Estimates, from a fitted model

Columns: ML-estimated band gap [eV]; ML-estimated enthalpy of formation [eV atom⁻¹]; ML-estimated melting point [K]
K₂Hg₃(GeO₄)₂: 2.97, -1.38, 1000
In2Mo3O12: 3.91, -1.93, 1200
Nd₀.₁Lu₀.₉H₃: 2.35, -0.59, 1300
Sb₁.₉₉Ni₀.₀₁S₃: 1.69, -0.28, 820
KSc(MnO₃)₂: 1.43, -2.42, 1700
Bi₃Ge₂.₈₈Pb₀.₁₂O₁₀.₅: 3.24, -1.58, 1200
V0.85Ga0.15BiSe2O8: 2.41, -1.36, 880
Y0.2Al0.8N: 4.48, -1.64, 2300
SmP₀.₀₃N₀.₉₇: 1.21, -1.73, 2700
BiNa₆S₉Yb₃: 1.95, -1.61, 1400
Ag₀.₁Cu₀.₉Zn₂InSe₄: 1.31, -0.67, 1400
Li2Ge3CoS8: 2.36, -0.71, 990
R3̄ BePbS₃: 1.77, -0.62, 1000
SrSn₂Ag₁₀Se₆S₄: 1.22, -0.42, 1000
Pnma La₂Se₂.₇O₀.₃: 2.05, -2.45, 1800
Cu₂CdGe₀.₉₅Si₀.₀₅S₄: 2.05, -0.53, 1300